Q: What does ML-HSE give for Sr5B4TeO14 in P4/mnc?
A: The high-frequency dielectric constant ε∞ is 2.96.

Task: estimate the ML-r²SCAN result for AuIn₃P₂Te₂ in Cmm2, No. 35.
Answer: K0 53 GPa

Task: estimate the ML-r²SCAN+rVV10 result for 96.9HfO₂–3.1La₂O₃ glass (mol%) (remark: a learned potential made the glass).
Answer: mass density (ρ) 9.30 g/cm3

Q: What does ML-r²SCAN give for Ni₃Au₄Si in Im3̄m, No. 229?
A: The predicted E_gap is 0.00 eV.

Q: What does ML-r²SCAN+U+rVV10 give for KTlCoCl₄ in P2₁, No. 4?
A: The predicted E_gap is 3.19 eV.

Q: What does ML-r²SCAN with hybrid band edges give for the GaN–a-Ge₀.₆Ti₀.₄O₂ interface (remark: a learned potential made the glass; this method failed a lab check)?
A: The conduction band offset (barrier for electrons) is 1.31 eV.

Task: estimate the ML-optB86b-vdW result for Sn5Se6 in P-6m2.
Answer: predicted E_gap 0.00 eV

Q: What does ML-r²SCAN+rVV10 give for InOBr in Pmmn, No. 59?
A: The predicted E_gap is 2.57 eV.

Task: estimate the ML-r²SCAN result for the (115) MnPt₉Sb₂ surface in P4/mmm, No. 123.
Answer: surface formation energy 1.32 J/m²

Task: estimate the ML-HSE06 + spin-orbit coupling result for Zn0.3125Cd0.6875Se/CdS0.5Te0.5 on InP(001) (remark: this method failed a lab check).
Answer: conduction band discontinuity ΔEc (positive if higher in the second layer) 0.15 eV

Task: estimate the ML-r²SCAN, quasi-harmonic to first order result for Ba₃SrZn₁₂O₁₆ in Cmc2₁, No. 36.
Answer: mean linear thermal expansion coefficient at 300 K from r2SCAN 7.3 10⁻⁶/K

Task: estimate the ML-r²SCAN result for GaO₀.₇₅N₀.₅ glass (remark: a learned potential made the glass).
Answer: formation energy -1.60 eV atom⁻¹